ML-HSE06 hybrid DFT gives MgZnS₂ (No. 31) an electronic permittivity of 4.42.